Machine-learning estimates, not calculations

Compound; Theory; Remark; Result
bcc Nb(110)/cubic ZnGa2O4(100); ML-estimated r2SCAN+rVV10; this method failed a lab check: work of separation; work of separation per unit area 3.5 J/m²
tetragonal NbPd3(001)/orthorhombic YSi(111); ML-estimated r2SCAN+rVV10; -; work of separation per unit area 3.4 J/m²
cubic Mo3Ga(100)/cubic NbC(100); ML-estimated r2SCAN+rVV10; -; work of separation per unit area 3 J/m²
ZnF2(110) (rutile structure) with a Li(110) overlayer; ML-estimated r2SCAN+rVV10; this method failed a lab check: a work of adhesion's change between two substrates; interface separation energy 2.3 J/m²
Pm-3m NbRh3(110) on P4mm BaTiO3(110); ML-estimated r2SCAN+rVV10; this method failed a lab check: work of separation; work of separation per unit area 2.3 J/m²
In2O3(01−12) (corundum structure) with a TiN(001) overlayer; ML-estimated r2SCAN+rVV10; this method failed a lab check: a work of adhesion's change between two substrates; interface separation energy 2.2 J/m²
Pm-3m BaMoO3(111) on R-3m Sb(0001); ML-estimated r2SCAN+rVV10; -; work of separation per unit area 1.3 J/m²
C49 ZrSi2(010)/scheelite-type SrZnF4(001); ML-estimated r2SCAN+rVV10; this method failed a lab check: work of separation; work of separation per unit area 1.4 J/m²
orthorhombic Ag2SO4(011)/cubic CuI(110); ML-estimated r2SCAN+rVV10; -; work of separation per unit area 0.7 J/m²
P42/mnm RuO2(100) on P4/nmm PbBrF(001); ML-estimated r2SCAN+rVV10; this method failed a lab check: work of separation; work of separation per unit area 0.3 J/m²
α-W(100)/tetragonal SnO(001); ML-estimated r2SCAN+rVV10; this method failed a lab check: work of separation; work of separation per unit area 1.6 J/m²
tetragonal CoPt(101)/tetragonal Mo5Ge3(110); ML-estimated r2SCAN+rVV10; -; work of separation per unit area 3.7 J/m²
γ-AgI(100)/cubic PbTiO3(110); ML-estimated r2SCAN+rVV10; -; work of separation per unit area 0.4 J/m²
MoSi2-type TaNi2(001)/cubic FeRh(110); ML-estimated r2SCAN+rVV10; -; work of separation per unit area 4 J/m²
tetragonal CdGeAs2(110)/cubic TiNiSn(110); ML-estimated r2SCAN+rVV10; -; work of separation per unit area 2.5 J/m²
cubic TiN(100)/trigonal BaMg2P2(10-11); ML-estimated r2SCAN+rVV10; this method failed a lab check: work of separation; work of separation per unit area 0.7 J/m²